Properties predicted by machine learning (not calculations):

Calculations on the (101) surface of NbMoCo in #70 with ML-r2SCAN yield a workfunction of 4.2 eV. With ML-r2SCAN+rVV10, we obtain for amorphous Hf90Si10 oxide (remark: a learned potential made the glass) a ΔE_f of -3.7 eV atom⁻¹. With ML-r2SCAN+rVV10 with HSE06 band edges, we obtain for Pd(110)/SnS monolayer (remark: this method failed a lab check) a Schottky barrier Φ_n of 0.9 eV. With ML-r2SCAN, we obtain for cadmium aluminate in #28 a m_h of 5 m₀. Calculations on a-Si0.29Sn0.29In0.27Al0.15O1.79 with ML-r2SCAN+rVV10 (remark: a learned potential made the glass) yield a ΔE_f of -2.3 eV atom⁻¹. With ML-r2SCAN, we obtain for Be7SiN6 in #166 (remark: without LO-TO splitting) an ω_max(Γ) of 994 1/cm. With ML-HSE06 + spin-orbit coupling, we obtain for a GeSn (12.5% Sn)/Si0.0625Ge0.84375Sn0.09375 heterostructure grown on Si0.03125Ge0.96875(001) (remark: this method failed a lab check) a valence band discontinuity ΔE_v (positive if higher in Ge0.875Sn0.125) of 0.1 eV. Calculations on a-Y0.7Ti0.3O1.2N0.3 on an InAs substrate with ML-r2SCAN with hybrid band edges (remark: a learned potential made the glass; this method failed a lab check) yield a conduction band discontinuity ΔE_c (positive if higher in Y0.7Ti0.3O1.2N0.3) of 2.7 eV. Calculations on SiGe(110) contacted by ScAl3 with ML-r2SCAN with HSE06 band edges (remark: this method failed a lab check) yield a Schottky barrier Φ_n of 0.6 eV. Calculations on ZnV2O6(10-1) (C2/m) grown on BaTiO3(100) (Amm2) with ML-r2SCAN+rVV10 with HSE06 band edges yield a valence band discontinuity ΔE_v (positive if higher in ZnV2O6) of -0.4 eV. Calculations on GaAs(110) contacted by Mo5Si3 with ML-r2SCAN with HSE06 band edges (remark: this method failed a lab check) yield a Schottky barrier Φ_n of 0.5 eV. With ML-r2SCAN, we obtain for ZnCd7Te4Se4 in #59 a high-frequency dielectric constant ε_∞ (r2SCAN) of 7.0. With ML-PBEsol, we obtain for Zr8B5AsC4 in #194 a compression modulus of 217 GPa. With ML-r2SCAN, we obtain for the (113) surface of CrFePd6 in P4/mmm a workfunction of 4.7 eV. Calculations on CaZrS3 in P213 with ML-r2SCAN yield an electron effective mass m* of 1.9 m₀. With ML-r2SCAN+rVV10, we obtain for Bi3LaS6 in P21/m a m_h of 1.4 m₀.